Calculated results with some random noise added

alpha-Al2O3 (R-3c), Ca on Al's site next to a vacancy of O by approximate HSE06 → transition level above valence band (+2/+1) 0.79 eV
wurtzite GaN, one Mn atom in place of a host Ga atom in the first coordination shell of the Be_i defect by approximate HSE06 → location of ε(+2/+1) above the valence band edge 0.65 eV
monoclinic HfO2 (P21/c), complex of indium at a hafnium site and tin at a hafnium site by approximate HSE06 (remark: the host may rearrange around In_Hf–Sn_Hf(+1)) → transition level above valence band (+1/0) 0.65 eV